Nb2Co2Zn (P4/mbm, #127) was studied in ML-r²SCAN, where its interband part of Im ε(ω) at a photon energy of 3 eV equals 25.2.

Y6AuAl5 (Cmmm, #65) was studied in ML-r²SCAN, where its interband part of Im ε(ω) at a photon energy of 3 eV equals 14.2.

Ca12Ge4C3O (Im-3m, #229) was studied in ML-r2SCAN+rVV10, where its interband part of Im ε(ω) at a photon energy of 3 eV equals 10.1.

Within ML-r²SCAN, LiMgSn3 (Cm) is found to have an interband part of Im ε(ω) at a photon energy of 3 eV of 15.1.

Ag2TaAl (P4mm) was studied in ML-r²SCAN, where its interband part of Im ε(ω) at a photon energy of 3 eV equals 14.9.

Within ML-r²SCAN, SrHoIn2 (Fm-3m) is found to have an interband part of Im ε(ω) at a photon energy of 3 eV of 8.9.

YPdAsO (P4/nmm, #129) was studied in ML-r²SCAN, where its interband part of Im ε(ω) at a photon energy of 3 eV equals 8.6.

Within ML-r²SCAN, Nb2Ru5GaU2 (P4/mbm) is found to have an interband part of Im ε(ω) at a photon energy of 3 eV of 27.3.

Within ML-r²SCAN, Ru4SiN2 (Cmcm, #63) is found to have an interband part of Im ε(ω) at a photon energy of 3 eV of 17.9.

Sc2Co2Ga3 (Cmcm) was studied in ML-r²SCAN, where its interband part of Im ε(ω) at a photon energy of 3 eV equals 13.2.

Within ML-r²SCAN, Sc4FeCu2Mg (Amm2, #38) is found to have an interband part of Im ε(ω) at a photon energy of 3 eV of 10.0.

Pd8GeP2 (C2/m, #12) was studied in ML-r²SCAN, where its interband part of Im ε(ω) at a photon energy of 3 eV equals 11.4.

BaRh6GeAs3 (P-6m2, #187) was studied in ML-r²SCAN, where its interband part of Im ε(ω) at a photon energy of 3 eV equals 14.2.

Within ML-r²SCAN, Y3Mg3C4 (P3m1) is found to have an interband part of Im ε(ω) at a photon energy of 3 eV of 6.77.

V7Ni (I4/mmm, #139) was studied in ML-r²SCAN, where its interband part of Im ε(ω) at a photon energy of 3 eV equals 22.1.

Within ML-r²SCAN, EuCdPb (P-62m) is found to have an interband part of Im ε(ω) at a photon energy of 3 eV of 14.1.

Within ML-r²SCAN, Mg6Al2Zn4B3Ir12 (I4/mmm) is found to have an interband part of Im ε(ω) at a photon energy of 3 eV of 12.8.

Within ML-r²SCAN, Mg6Au2Fe (P-3m1, #164) is found to have an interband part of Im ε(ω) at a photon energy of 3 eV of 7.54.

Within ML-r²SCAN, HfV3C4 (Cmmm) is found to have an interband part of Im ε(ω) at a photon energy of 3 eV of 16.1.

Within ML-r²SCAN, Rh2PdGe2 (P4/mbm, #127) is found to have an interband part of Im ε(ω) at a photon energy of 3 eV of 11.1.

Within ML-r²SCAN, SrNiCoGe2 (P4/nmm, #129) is found to have an interband part of Im ε(ω) at a photon energy of 3 eV of 8.0.

ordered CuSi0.25Ge0.75Ni15Au3 (P4mm, #99) was studied in ML-r²SCAN, where its interband part of Im ε(ω) at a photon energy of 3 eV equals 10.0.

La11Si8IrAu6 (Pc, #7) was studied in ML-r²SCAN, where its interband part of Im ε(ω) at a photon energy of 3 eV equals 11.8.

Within ML-r²SCAN, ZrSi2Ru5B2 (Cmmm, #65) is found to have an interband part of Im ε(ω) at a photon energy of 3 eV of 18.8.

SrCo6P4 (P-6m2) was studied in ML-r²SCAN, where its interband part of Im ε(ω) at a photon energy of 3 eV equals 12.8.

Ba6Pt2S (R-3, #148) was studied in ML-r²SCAN, where its interband part of Im ε(ω) at a photon energy of 3 eV equals 3.33.

Within ML-r²SCAN, Zn3Cr (I4/mmm, #139) is found to have an interband part of Im ε(ω) at a photon energy of 3 eV of 18.1.

Within ML-r²SCAN, Sc8PdAu2 (Immm, #71) is found to have an interband part of Im ε(ω) at a photon energy of 3 eV of 10.3.

BaAu2Ge2 (C2/m, #12) was studied in ML-r²SCAN, where its interband part of Im ε(ω) at a photon energy of 3 eV equals 11.4.

Zr4AuGe (P4/mcc, #124) was studied in ML-r²SCAN, where its interband part of Im ε(ω) at a photon energy of 3 eV equals 11.8.

Within ML-r²SCAN, CaGa4In15 (P4/mmm) is found to have an interband part of Im ε(ω) at a photon energy of 3 eV of 5.38.

Within ML-r²SCAN, V14RhPd (Cmmm, #65) is found to have an interband part of Im ε(ω) at a photon energy of 3 eV of 23.2.